Estimated by a model fitted to DFT

The W–Fe complex (W_{In}–Feᵢ) in indium gallium zinc oxide (No. 10) (ordered alloy phase) was studied in surrogate HSE06, where its binding energy (positive if they attract) (W_In(+3) + Fe_i(+1) → W_In–Fe_i(+4)) equals -0.96 eV. Within estimated HSE06, the Li–Fe complex (Li_{Al}–Feᵢ) in α-aluminum(III) oxide (No. 167) is found to have a binding energy (positive if they attract) (Fermi level at the valence band's top) of 0.74 eV. Within ML-estimated HSE06, Li on Si's site next to Te on N's site in beta-Si3N4 (P63/m) is found to have a binding energy (positive if they attract) (Li_Si(-3) + Te_N(+1) → Li_Si–Te_N(-2)) of 3.1 eV. The In–Ta complex (In_{Hf}–Ta_{Hf}) in hafnium(IV) oxide (No. 29) was studied in ML-HSE06, where its binding energy (positive if they attract) (In_Hf(-1) + Ta_Hf(-1) → In_Hf–Ta_Hf(-2)) equals -0.1 eV. The Cd–Se complex (Cd_{Zr}–Se_{O}) in ordered Hf₀.₅Zr₀.₅O₂ (No. 7) (ordered alloy phase) was studied in ML-HSE06, where its binding energy (positive if they attract) (Cd_Zr(-2) + Se_O(+2) → Cd_Zr–Se_O(0)) equals 1.65 eV. Within ML-estimated HSE06, Ag on Zn's site next to P on O's site in wurtzite ZnO (P63mc) is found to have a binding energy (positive if they attract) (Ag_Zn(+1) + P_O(+1) → Ag_Zn–P_O(+2)) of 2.24 eV. Within estimated HSE06, the In–Si complex (In_{Sr}–Si_{O}) in tetragonal strontium titanium trioxide is found to have a binding energy (positive if they attract) (In_Sr(+1) + Si_O(-1) → In_Sr–Si_O(0)) of 0.78 eV. The vacancy–Cl complex (V_{P}–Clᵢ) in indium monophosphide was studied in ML-HSE06, where its binding energy (positive if they attract) (Fermi level at mid-gap) equals 1.3 eV.